Values estimated by a neural network for possibly hypothetical materials.

Cmcm HfGe$_2$(010)/P-6m2 GaSe(0001) was studied in ML-r2SCAN+rVV10 with HSE06 band edges (remark: this method failed a lab check), where its n-SBH equals 0.31 eV.

Sc$_4$AsTe$_3$ (Cmmm) was studied in ML-r²SCAN, where its estimated bandgap equals 0.00 eV.

The (-1 1 1) facet of La$_4$Pd$_9$Al$_{24}$ (P-1) was studied in an ML model of the study of adsorption in HSE06+D4 (starting from r2SCAN's structures), where its E$_{ads}$(S) from HSE06+D4 equals -2.47 eV.

ErPdCu$_4$ (F-43m) was studied in ML-r²SCAN, where its plasma energy ħω_p equals 4.55 eV.

Within ML-r2SCAN+U, RbCrV$_2$O$_7$ (P2/c) (300 K) is found to have a k$_L$ (no isotope scattering) of 4.0 W m⁻¹ K⁻¹.

ScHoO$_3$ (C2/c) was studied in ML-r²SCAN, where its high-frequency relative permittivity equals 4.10.

a-Zn$_{0.83}$Si$_{0.17}$O$_{1.17}$ was studied in ML-r2SCAN+rVV10 (remark: a learned potential made the glass), where its energy of formation equals -1.88 eV per atom.

H at an interstitial site (H$_{i}$) in K$_3$BAs$_2$ (C2/c) was studied in ML-HSE06 (remark: further charges may be stable), where its ε(0/1−) − E$_v$ equals 1.03 eV.

VP in contact with GaSb(001) was studied in ML-r²SCAN, where its γ$_{int}$ equals 1.51 J/m2.

Within ML-r²SCAN, La8Al4In2AgIr6 (P6/mmm) is found to have a bulk elastic modulus of 83 GPa.

Hg$_2$Cd$_2$TeS$_3$ (C2) was studied in ML-HSEsol, where its static dielectric constant equals 13.8.

Within ML-G0W0 with spin-orbit coupling, Sn$_2$P$_2$O$_7$ (P2$_1$/c) is found to have an estimated bandgap of 5.80 eV.

An isolated Pt impurity in Cr (Im-3m) was studied in ML-r²SCAN, where its dissolution energy from the elemental solute equals -0.20 eV.

Within ML-r²SCAN, Y$_4$Ti$_2$In$_3$N$_3$ (R-3m) (remark: without LO-TO splitting) is found to have a highest phonon wavenumber at q = 0 (without LO–TO splitting) of 540 cm⁻¹.

LiCdPO$_4$ (Pna2$_1$) was studied in ML-r²SCAN, where its m$_h$* equals 3.8 m_e.

Within ML-PBEsol, LaVGe3 (P63/mmc) is found to have a bulk elastic modulus of 107 GPa.

SmOCl (P4/nmm) was studied in ML-r²SCAN, where its high-frequency relative permittivity equals 4.00.

Within ML-r²SCAN, PdTiF$_6$ (R-3) is found to have a m$_h$* of 11.0 m_e.

W(110) on SrSnO3(001) (orthorhombic perovskite structure) was studied in ML-r2SCAN+rVV10 with HSE06 band edges, where its n-SBH equals -0.13 eV.

Within ML-r2SCAN+rVV10, the Sn(101)/ML WSi$_2$N$_4$ contact is found to have an unrelaxed separation energy per unit area of 0.29 J/m2.

Within ML-r2SCAN+rVV10 with HSE06 band edges, R32 Ni$_3$Se$_2$(10-11)/Pnma CaZrO$_3$(010) (remark: this method failed a lab check) is found to have an n-SBH of 2.58 eV.

Sr$_4$NiAl (F-43m) was studied in ML-r²SCAN, where its modulus of rigidity (G) equals 11.7 GPa.

AgNbO3/Ba0.5Sr0.5TiO3 on NdGaO3(001) was studied in an ML model of a dielectric-dependent hybrid+SOC (remark: this method failed a lab check), where its valence band discontinuity ΔE$_v$ (positive if higher in AgNbO$_3$) equals 0.65 eV.

bilayer GeVSe$_4$ was studied in ML-r2SCAN+rVV10 (remark: this method failed a lab check), where its work of separation equals 0.322 J/m2.

Fe$_2$ScAl (P4/mmm) was studied in ML-r²SCAN, where its estimated bandgap equals 0.00 eV.

A pair of Ga_S and S_Ga antisite defects in GaS (R-3m) (charge: 0) was studied in ML-r2SCAN+rVV10, where its energy cost of swapping two nearby atoms equals 4.65 eV.

Within ML-r²SCAN, amorphous Ti$_{0.53}$In$_{0.42}$Ge$_{0.05}$ alloy (remark: a learned potential made the glass) is found to have a static dielectric constant of 19.0.

a Pm-3n Nb$_3$Ge(111)/P3$_1$21 GeO$_2$(10-11) junction was studied in ML-r2SCAN+rVV10 (remark: this method failed a lab check), where its work of separation equals 3.23 J/m2.

Within ML-r2SCAN+D3, a-Sb–Se (10 at.% Sb and 90 at.% Se) (remark: a learned potential made the glass) is found to have a ΔE$_f$ of 0.05 eV per atom.

Within ML-r2SCAN+rVV10, monolayer BiOBr on Y(0001) is found to have an unrelaxed separation energy per unit area of 1.71 J/m2.

The (001) surface of BaMn3S4 (P21/m) (from the bulk band edges) was studied in ML-r²SCAN, where its valence band maximum below the vacuum level equals 5.05 eV.

a La(001)/BaO(110) (rock salt structure) stack was studied in ML-r2SCAN+rVV10 with HSE06 band edges, where its n-SBH equals -0.15 eV.